ML estimates for known or invented materials

Formula, Theory, Remark, Hole barrier from the first layer into the second [eV]
"In0.5Ga0.5As0.9375Sb0.0625–Si1−xGex (x = 0.125) heterointerface, pseudomorphic on Si0.75Ge0.25(001)", ML-HSE06 + spin-orbit coupling, this method failed a lab check, 0.62